Approximate values: calculated results with some random noise added.

For Ca on Ga's site next to Si on Ga's site in beta-Ga2O3 (C2/m), approximate PBE0 gives the trap level E_t − E_v (+1/0) as 0.85 eV.
Going by approximate DFT (r2SCAN), the trap level E_t − E_v (+1/0) for the Si_{Ge}-N_{O} associate in hexagonal germanium dioxide should be about 0.55 eV.
With the approximate hybrid DFT (HSE06) functional, the trap level E_t − E_v (+2/+1) for Ti_{Mg} in rock-salt magnesium oxide works out to 2.9 eV.
Method: approximate DFT (r2SCAN); property: trap level E_t − E_v (+2/0); structure: the O_{i}-O_{i} associate in ferroelectric orthorhombic hafnium oxide; value: 0.26 eV.
Result for Zn on Al's site next to Zr on Al's site in alpha-Al2O3 (R-3c) (remark: Zn_Al–Zr_Al(-3) has rearranged away from the named sites; some electrons of Zn_Al–Zr_Al(-3) may be the host's own), approximate PBE0 level, trap level E_t − E_v (-1/-3): about 8.18 eV.
For Sc on Hf's site next to Sc on Hf's site in HfZrO4 (Pc, an ordered alloy), the trap level E_t − E_v (0/-2) expected from approximate hybrid DFT (HSE06) is 1.49 eV.
With the approximate PBE0 functional, the trap level E_t − E_v (-3/-4) for Ge on Al's site next to a vacancy of N in wurtzite AlN (P63mc) (remark: Ge_Al–v_N(-4) may not be converged; a lower state of Ge_Al–v_N(-3) may be missing) works out to 6.08 eV.
For Nb on Zr's site next to interstitial F in monoclinic ZrO2 (P21/c) (remark: Nb_Zr–F_i can rearrange into a lower defect), approximate DFT (r2SCAN) gives the trap level E_t − E_v (-1/-2) as 3.60 eV.
Turning to the Ge_{Si}-Au_{Si} associate in diamond cubic silicon (remark: at or just beyond a band edge in HSE06), the approximate DFT (r2SCAN) trap level E_t − E_v (+2/+1) amounts to about 0.1 eV.
For the H_{i}-Ga_{Hf} associate in HZO (Pc, an ordered alloy), we find the approximate PBE0 trap level E_t − E_v (+1/0) to be 1.29 eV.
The entry for the V_{Si}-As_{Si} associate in alpha-quartz silica (remark: As_Si–v_Si(-1) has rearranged away from the named sites; the host may rearrange around As_Si–v_Si(-1); As_Si–v_Si(-3) may not be converged) records the approximate hybrid DFT (HSE06) trap level E_t − E_v (-1/-3) as 4.84 eV.
